# Estimates from a network trained on simulations for materials that may not exist

Crystal	Symmetry	Functional	Estimated least direct gap [eV]
KNaN2H4Cr2O6	No. 2	ML-r²SCAN	2.9